ML-r2SCAN+rVV10 with HSE06 band edges gives the γ-AgI(110)/cubic Ge(111) heterointerface, coincidence cell 3 a ΔEv (AgI relative to Ge) of -1.2 eV.

ML-r2SCAN+rVV10 with HSE06 band edges gives the orthorhombic BiVO₄(010)/cubic SrTiO₃(100) heterointerface a ΔEv (BiVO₄ relative to SrTiO₃) of -0.5 eV.

ML-r2SCAN+rVV10 with HSE06 band edges gives the cubic ScPdSb(110)/cubic CdS(100) heterointerface a ΔEv (ScPdSb relative to CdS) of 2.0 eV.

ML-r2SCAN+rVV10 with HSE06 band edges predicts that the rhombohedral RbLaSe₂(112̄0)/hexagonal K₃P(0001) heterointerface has a ΔEv (RbLaSe₂ relative to K₃P) of -1.7 eV.

ML-r2SCAN+rVV10 with HSE06 band edges predicts that the columbite MgNb₂O₆(010)/monazite-type LaVO₄(001) heterointerface has a ΔEv (MgNb₂O₆ relative to LaVO₄) of 0.2 eV.

ML-r2SCAN+rVV10 with HSE06 band edges predicts that the tetragonal BaTiO₃(100)/orthorhombic Sr₂PdO₃(001) heterointerface has a ΔEv (BaTiO₃ relative to Sr₂PdO₃) of -1.0 eV.

ML-r2SCAN+rVV10 with HSE06 band edges predicts that the tetragonal ZnSnP₂(110)/cubic FeSi(100) heterointerface has a ΔEv (ZnSnP₂ relative to FeSi) of 0.1 eV.

ML-r2SCAN+rVV10 with HSE06 band edges predicts that the rhombohedral Ge₄As₂Te₇(0001)/TiO₂(112) [I4₁/amd] heterointerface has a ΔEv (Ge₄As₂Te₇ relative to TiO₂) of 3.5 eV.

ML-r2SCAN+rVV10 with HSE06 band edges gives P21/c As2Se3(010) on Fm-3m GeTe(110), fit 2 a ΔEv (As₂Se₃ relative to GeTe) of -1.2 eV.

ML-r2SCAN+rVV10 with HSE06 band edges gives the monoclinic LaNbO₄(010)/h-YInO₃(101̄0) heterointerface a ΔEv (LaNbO₄ relative to YInO₃) of -0.6 eV.

ML-r2SCAN+rVV10 with HSE06 band edges gives I-42d CdSiAs2(110) on P-43m Cu3TaSe4(110) a ΔEv (CdSiAs₂ relative to Cu₃TaSe₄) of 0.3 eV.

ML-r2SCAN+rVV10 with HSE06 band edges gives the tetragonal LaOF(100)/cubic BN(100) heterointerface a ΔEv (LaOF relative to BN) of -2.2 eV.

ML-r2SCAN+rVV10 with HSE06 band edges predicts that the loellingite FeAs₂(010)/tetragonal MnF₂(100) heterointerface has a ΔEv (FeAs₂ relative to MnF₂) of 1.4 eV.

ML-r2SCAN+rVV10 with HSE06 band edges predicts that the orthorhombic Au₂O₃(100)/hexagonal TlInS₂(0001) heterointerface has a ΔEv (Au₂O₃ relative to TlInS₂) of -1.1 eV.

ML-r2SCAN+rVV10 with HSE06 band edges gives the benitoite-type BaTiSi₃O₉(112̄0)/cubic GaAs(110) heterointerface a ΔEv (BaTiSi₃O₉ relative to GaAs) of -3.6 eV.

ML-r2SCAN+rVV10 with HSE06 band edges predicts that the perovskite NdScO₃(100)/cubic NaCl(100) heterointerface (remark: 4f levels left out) has a ΔEv (NdScO₃ relative to NaCl) of 1.2 eV.